Surrogate-model predictions

When SiS2(100) covered by MnAs(10-10) is calculated with ML-r²SCAN+rVV10 (remark: this method failed a lab check: work of separation), the separation work is 0.19 J m-2.

We ran ML-r²SCAN+rVV10 on Ta4N5(001) covered by TbTe(100) and found that its separation work is 1.3 J m-2.

We ran ML-r²SCAN+rVV10 on the interface between Ta(110) and delafossite-type PtCoO2(01−12) (remark: this method has passed no lab check, and failed one on pairs that react) and found that its ideal work of separation (W_sep) is 4.24 J m-2.

We ran ML-r²SCAN+rVV10 on ZnP2(001) covered by Ta3B2(100) (remark: this method failed a lab check: work of separation) and found that its separation work is 2.46 J m-2.

When Ni3Si(110) covered by CrB4(001) is calculated with ML-r²SCAN+rVV10, the separation work is 4.83 J m-2.

When YSi(001) covered by NbC(100) is calculated with ML-r²SCAN+rVV10, the separation work is 1.48 J m-2.

We ran ML-r²SCAN+rVV10 on the interface between Pt(111) and orthorhombic perovskite-type LaInO3(010) (remark: this method failed a lab check: a work of adhesion's change between two substrates) and found that its ideal work of separation (W_sep) is 1.99 J m-2.

When the interface between Sc(0001) and TiO2(001) (brookite type) is calculated with ML-r²SCAN+rVV10 (remark: this method failed a lab check: a work of adhesion's change between two substrates), the ideal work of separation (W_sep) is 2.88 J m-2.

When Fd-3m LaRu2(111) on P63/mcm Nb5N6(0001) is calculated with ML-r²SCAN+rVV10, the separation work is 4.09 J m-2.

When Pt(100) covered by LaGa2(10-12) is calculated with ML-r²SCAN+rVV10, the separation work is 4.32 J m-2.

We ran ML-r²SCAN+rVV10 on RbCl(110) covered by Nb5Se4(110) (remark: this method failed a lab check: work of separation) and found that its separation work is 0.33 J m-2.

When hexagonal CdSe(0001)A covered by PbS(111) is calculated with ML-r²SCAN+rVV10, the separation work is 0.52 J m-2.

We ran ML-r²SCAN+rVV10 on Fm-3m Co2MnGe(100) on P4/nmm BaHfN2(001) (remark: this method failed a lab check: work of separation) and found that its separation work is 1.75 J m-2.

We ran ML-r²SCAN+rVV10 on Ba3GeO(010) covered by Tb2O2Te(102) and found that its separation work is 1.04 J m-2.

We ran ML-r²SCAN+rVV10 on PdS2(001) covered by NaLuS2(10-14) and found that its separation work is 0.56 J m-2.

When InVO4(010) covered by cubic CuI(110) is calculated with ML-r²SCAN+rVV10, the separation work is 0.86 J m-2.

We ran ML-r²SCAN+rVV10 on Zr5Te6(11-20) covered by TbZn(110) and found that its separation work is 1.83 J m-2.

We ran ML-r²SCAN+rVV10 on P63/mmc Be(0001) on Fd-3m Ge(110) (remark: this method failed a lab check: work of separation) and found that its separation work is 1.96 J m-2.

We ran ML-r²SCAN+rVV10 on PbTe(110) covered by ZrGe2(010) (remark: this method failed a lab check: work of separation) and found that its separation work is 1.15 J m-2.

We ran ML-r²SCAN+rVV10 on RbCl(100) covered by MoP2(010) (remark: this method failed a lab check: work of separation) and found that its separation work is 0.25 J m-2.

We ran ML-r²SCAN+rVV10 on Xe(110) covered by CsAu(110) and found that its separation work is 0.2 J m-2.

When SrPd2(100) covered by Cr5B3(001) is calculated with ML-r²SCAN+rVV10, the separation work is 3.35 J m-2.

We ran ML-r²SCAN+rVV10 on TiSi2(010) (Cmcm) covered by Ti6O(0001) and found that its separation work is 5.01 J m-2.

We ran ML-r²SCAN+rVV10 on cubic ZrO2(110) covered by YAlO3(001) and found that its separation work is 2.19 J m-2.